Crystal, Symmetry, System, Theory, Surface energy [J/m2]
CaRu2Sb2, I4/mmm, (112)-oriented surface, ML-DFT-r2SCAN, 1.02